Learned estimates of DFT results for possibly hypothetical materials (not calculations)

At the ML-r2SCAN level, Pt and Ti on each other's sites in Ti2Pt (I4/mmm) (charge: 0) shows a site-exchange energy for two neighboring atoms of 2.11 eV. According to ML-r2SCAN, P and Si on each other's sites in Sr₃Si₂P₄ (#15) (charge: 0) has a site-exchange energy for two neighboring atoms of 1.66 eV. According to ML-r2SCAN, Ag and Cu on each other's sites in Cu₅Ag₂ (#139) (charge: 0) has a site-exchange energy for two neighboring atoms of -0.04 eV. According to ML-r2SCAN, Al and Ti on each other's sites in TbTiAl₄ (#189) (charge: 0) has a site-exchange energy for two neighboring atoms of 1.45 eV.